Formula  Symmetry  System  Theory  Remark  Result
trigonal In3Mg9O2  #164  -  ML-r2SCAN meta-GGA  -  predicted VBM–CBM gap 0.00 eV
amorphous SiO2/HfO2 with a mixed-oxide dipole layer (75% Bi, 25% La)  -  -  ML-r2SCAN meta-GGA  a learned potential made the glass; this method failed a lab check; the HfO2 is largely crystalline  change in threshold voltage -0.712 V
orthorhombic Sr2PN3  #36  N–P antisite pair, charge: 0  ML-r2SCAN meta-GGA  -  energy cost of swapping two nearby atoms 7.67 eV
junction between GaAs0.75P0.25 and MgS (substrate: GaAs(001))  -  -  ML-HSE06 with spin–orbit coupling  this method failed a lab check  CBO (second layer − the first layer) 0.41 eV
rhombohedral Cr3Fe2O12(3-2-12)  #148  from the bulk band edges  ML-r2SCAN+U+rVV10  -  E_vac − E_VBM 8.74 eV
monoclinic Ga15Cr12Ge5(100)  #15  -  ML-r2SCAN meta-GGA  -  electron work function 4.45 eV
WB/AlGaAs2(001)  -  -  ML-r2SCAN meta-GGA  -  interfacial energy 2.03 J/m²
cubic BeZn3Te4  #215  lithium incorporated on the zinc sublattice, in the growth environment that most promotes this defect  ML-r2SCAN+rVV10 with HSE06 band edges  further charges may be stable  defect formation enthalpy with the Fermi energy at midgap -0.42 eV
bilayer of ZnI2O6  -  -  ML-r2SCAN+rVV10  this method failed a lab check  work of separation 0.779 J/m²
tetragonal BaSrSi2Ag4Se8(101)  #121  -  ML-r2SCAN+rVV10  -  surface energy γ 0.54 J/m²
junction between GaAs0.4375Sb0.5625 and Hg0.25Cd0.3125Mg0.4375Se (substrate: InP(001))  -  -  ML-HSE06 with spin–orbit coupling  this method failed a lab check  VBO (first layer − the second layer) 1.33 eV
hexagonal LaAgTh2Si2  #187  neutral lanthanum vacancy, under lanthanum-rich conditions  ML-r2SCAN+rVV10  -  energy of formation 2.96 eV
orthorhombic InGaMgTe4  #31  -  ML-r2SCAN+rVV10  without LO-TO splitting  highest Γ-point phonon frequency 263 1/cm
monoclinic Co3FeZn2Nb(10-1)  #11  -  ML-r2SCAN meta-GGA  -  electron work function 4.32 eV
tetragonal Mo5Si3(001)  #140  -  an ML model of the study of adsorption in HSE06 (starting from r2SCAN's structures)  -  hybrid-DFT (HSE06) adsorption energy for *H -0.82 eV
monoclinic CuC2H6SeBr(111)  #14  -  ML-r2SCAN+rVV10  -  surface energy γ 0.19 J/m²
orthorhombic La(CO3)(OH)  #19  -  ML-r2SCAN meta-GGA  -  predicted VBM–CBM gap 5.34 eV
LiPr4AgO8  Cmmm  -  ML-HSEsol  4f levels left out  predicted VBM–CBM gap 2.21 eV
bilayer of YOBr  -  -  ML-r2SCAN+rVV10  this method failed a lab check  work of separation 0.242 J/m²
Mg2Pt5Ga  Pbam  neutral Pt vacancy, Pt-rich  ML-r2SCAN meta-GGA  -  energy of formation 1.33 eV
orthorhombic Fe5MoHf6(131)  #65  -  ML-RPBE  -  OH adsorption energy using the revised PBE functional of Hammer, Hansen and Nørskov -1.80 eV
junction between PbHfO3 and SrHfO3 (substrate: KTaO3(001))  -  -  an ML model of a dielectric-dependent hybrid with spin–orbit coupling  this method failed a lab check  CBO (second layer − the first layer) 2.17 eV
HfRh3 on AlGaN2(10-10)  -  -  ML-r2SCAN meta-GGA  -  interfacial energy 1.56 J/m²
BaB2Se6  Cmce  As on Se's site  ML-r2SCAN with HSE06 band edges  further charges may be stable  (0/1-) CTL above the VBM 1.16 eV